Estimates for ideal, clean interfaces

ML-r2SCAN+rVV10 predicts that a Rh₂P(110) (Fm-3m)/Nb₃S₄(10-10) (P6₃/m) stack has a work of separation of 1.9 J m-2.
ML-r2SCAN+rVV10 gives a ZnO₂H₂(001) (P2₁2₁2₁)/BaTe(100) (Fm-3m) stack a work of separation of 1.1 J m-2.
ML-r2SCAN+rVV10 gives I41/a BaWO4(001) on Pnma BaH2(100) a work of separation of 0.8 J m-2.
ML-r2SCAN+rVV10 gives a CuAlSe₂(101) (I-42d)/KZnF₃(110) (Pm-3m) stack a work of separation of 1.1 J m-2.
ML-r2SCAN+rVV10 predicts that a CoSi₂(110) (Fm-3m)/LaS(100) (Fm-3m) stack has a work of separation of 1.9 J m-2.
ML-r2SCAN+rVV10 predicts that CuAu(101) on ZnGa2O4(001) (spinel structure) (remark: this method failed a lab check: a work of adhesion's change between two substrates) has a work of separation of 1 J m-2.
ML-r2SCAN+rVV10 gives P4/mbm Nb3B2(110) on Fm-3m Li2O(111) (remark: this method failed a lab check: work of separation) a work of separation of 1.6 J m-2.
ML-r2SCAN+rVV10 gives a ThN(100) (Fm-3m)/TiGe₂(001) (Fddd) stack a work of separation of 2.1 J m-2.
ML-r2SCAN+rVV10 gives a Na(100) (Im-3m)/Nb₂C(201) (Pnma) stack a work of separation of 1.3 J m-2.
ML-r2SCAN+rVV10 gives a Cs₂HgO₂(110) (I4/mmm)/ScAlN₂(100) (Pmc2₁) [wurtzite (11-20)] stack a work of separation of 1.5 J m-2.
ML-r2SCAN+rVV10 gives I4/mmm Y2BiO2(101) on Immm Nb3B4(001) a work of separation of 1.9 J m-2.
ML-r2SCAN+rVV10 predicts that a VTc(110) (Pm-3m)/Hf(10-10) (P6₃/mmc) stack has a work of separation of 4.6 J m-2.
ML-r2SCAN+rVV10 gives a Tl₂PtCl₆(100) (Fm-3m)/LiTa₃O₈(010) (C2/c) stack a work of separation of 0.3 J m-2.
ML-r2SCAN+rVV10 predicts that P-3m1 MgBr2(0001) on R-3m RbTmO2(10-14) has a work of separation of 0.3 J m-2.
ML-r2SCAN+rVV10 predicts that a Fe₂B(211) (I4/mcm)/TaON(11-1) (P2₁/c) stack (remark: this method failed a lab check: work of separation) has a work of separation of 2 J m-2.
ML-r2SCAN+rVV10 gives Pm-3m Ni3Ge(111) on Fd-3m LiGa(111) a work of separation of 1.9 J m-2.
ML-r2SCAN+rVV10 gives a ZnO(11-20) (P6₃mc)/Ar(110) (Fm-3m) stack a work of separation of 0.2 J m-2.
ML-r2SCAN+rVV10 gives a Ni(111) (Fm-3m)/Al₅C₃N(0001) (P6₃/mmc) stack (remark: this method failed a lab check: work of separation) a work of separation of 1.9 J m-2.
ML-r2SCAN+rVV10 predicts that a Ba₃SnO(100) (Pm-3m)/Mg(0001) (P6₃/mmc) stack has a work of separation of 1 J m-2.
ML-r2SCAN+rVV10 gives an AlTaO₄(010) (Pbcn)/ThSe₂(100) (Pnma) stack a work of separation of 0.4 J m-2.
ML-r2SCAN+rVV10 predicts that a TiW(100) (Fd-3m) [bcc (100)]/NaI(100) (Fm-3m) stack (remark: this method failed a lab check: work of separation) has a work of separation of 0.7 J m-2.
ML-r2SCAN+rVV10 predicts that a CdTe(110) (F-43m)/CaSnO₃(10-14) (R-3) stack has a work of separation of 0.6 J m-2.
ML-r2SCAN+rVV10 predicts that Cmcm YSi(010) on I-42m Cu2ZnSiTe4(110) (remark: this method failed a lab check: work of separation) has a work of separation of 1.7 J m-2.
ML-r2SCAN+rVV10 predicts that an Er(10-11) (P6₃/mmc)/ScVO₄(101) (I4₁/amd) stack (remark: this method failed a lab check: work of separation) has a work of separation of 2.8 J m-2.